Surrogate-model predictions

{"compound": "monoclinic HfO2", "system": "one Ag atom in place of a host Hf atom as a nearest neighbour of W occupying one Hf site", "method": "ML-estimated HSE06", "remark": "shallow levels aren't counted", "transition level above valence band (+2/+1) [eV]": 0.46}